Learned estimates of DFT results for possibly hypothetical materials (not calculations):

ML-r2SCAN run on (101) tetragonal LaRh₂Si₂ surface (space group I4/mmm, no. 139) finished: work function = 4.35 eV
ML-HSE06 run on tetragonal MnGa₂S₄ (space group P-42m, no. 111), interstitial gallium (Gaᵢ) (remark: further charges may be stable) finished: transition level above valence band (+1/0) = 2.65 eV
ML-r2SCAN run on cubic ScNiRhSn (space group F-43m, no. 216) finished: formation energy = -0.69 eV per atom
ML-r2SCAN+U and HSE06 run on cubic Al₂V₂O₇ (space group Fd-3m, no. 227) finished: static dielectric constant = 116
ML-r2SCAN run on (110) monoclinic Mg₂Al₂Ti₅O₁₅ surface (space group C2/m, no. 12) finished: ionization energy = 7.08 eV
ML-r2SCAN+rVV10 run on (010) triclinic Cd₃CrO₆ surface (space group P-1, no. 2) finished: ionization energy = 6.44 eV
ML-r2SCAN with HSE06 band edges run on tetragonal Be(H₂PO₂)₂ (space group P4₁2₁2, no. 92), silicon dopant on a phosphorus site (Si_P), growth conditions giving the lowest defect formation energy (remark: further charges may be stable) finished: formation energy with Fermi level in mid gap = 1.64 eV
ML-r2SCAN+U+rVV10 run on RbNi2SiO3(AsO4) (space group R-3) finished: bulk modulus = 82 GPa
ML-r2SCAN+rVV10 on a learned potential's paths run on orthorhombic LuTe₃ (space group Cmcm, no. 63), diffusion of interstitial lutetium, path: the easiest finished: migration barrier = 0.69 eV
ML-r2SCAN+rVV10 run on glassy Si₀.₇₆Ge₀.₁₉Al₀.₀₅O₁.₉₈ (remark: a learned potential made the glass) finished: density = 2.52 g/cm³
ML-r2SCAN with HSE06 band edges run on orthorhombic BaNiO₂ (space group Cmcm, no. 63), zirconium dopant on an oxygen site (Zr_O) (remark: further charges may be stable) finished: transition level above valence band (0/-1) = 1.63 eV
ML-r2SCAN+rVV10 run on amorphous Sb94Sn4Si2 oxide (remark: a learned potential made the glass) finished: density = 5.65 g/cm³